Task: estimate the ML model of a dielectric-dependent hybrid + spin-orbit coupling result for the β-Al₀.₂₅Ga₁.₇₅O₃/β-Al₁.₂₅In₀.₂₅Ga₀.₅O₃ heterojunction (substrate: β-AlGaO₃(001)) (remark: this method failed a lab check).
Answer: electron barrier from the first layer into the second 0.44 eV

Q: What does ML-r²SCAN+rVV10 give for the (10-10) surface plane of Bi₃GaTe₆ (space group P31m)?
A: The ionization potential is 5.05 eV.

Task: estimate the ML-r2SCAN meta-GGA result for SrCe2Se2F4 (space group I4/mmm).
Answer: mean electron mass 0.88 electron masses

Task: estimate the ML-r²SCAN with HSE06's shift result for amorphous Y86Si14 oxide (remark: a learned potential made the glass; this method failed a lab check).
Answer: estimated Tauc gap 5.45 eV

Q: What does ML-r²SCAN+rVV10 with HSE06 band edges give for a V_{Sr} center in Sr₄GeTe₂ (space group I-42d) (in the growth regime where the defect forms most readily) (remark: further charges may be stable)?
A: The formation energy with Fermi level in mid gap is 1.16 eV.

Task: estimate the ML-r²SCAN+U result for Ca₂Cd₅CoO₈ (space group P-4m2).
Answer: bulk modulus 128 GPa

Q: What does ML-r²SCAN+rVV10 give for Na7Cd9Sn7Sb7Te7Se30 (space group P21/c)?
A: The mean electron mass is 0.38 electron masses.

Q: What does ML-r²SCAN+rVV10 give for BL ZrTeSe (remark: this method failed a lab check)?
A: The work of separation is 0.295 J/m².

Task: estimate the ML-r²SCAN+rVV10 result for ML MoTe₂ in contact with VS₂.
Answer: unrelaxed work of separation 0.35 J/m²

Q: What does ML-r²SCAN with hybrid band edges give for amorphous Pr2O3 on monolayer WS2 (remark: a learned potential made the glass; this method failed a lab check; 4f levels left out)?
A: The electron barrier is 3.18 eV.

Q: What does ML-r²SCAN+rVV10 with HSE06 band edges give for Sr₂NBr(10-14) (R-3m) on top of Ba₂ZnAs₂(010) (Ibam)?
A: The valence offset (film less substrate) is -1.06 eV.

Task: estimate the ML-HSE06 hybrid DFT result for Tl9GdS6 (space group P21/c).
Answer: estimated band gap 1.24 eV